These calculated values have been blurred a little, so none is exact

Crystal & System & Theory & Association energy for Mg_Hf(-2) + Nb_Hf(0) → Mg_Hf–Nb_Hf(-2) [eV] \\
\hline
monoclinic HfO2 & nearest-neighbor pair of Nb at a Hf site and Mg on the Hf site & approximate HSE06 & -0.49 \\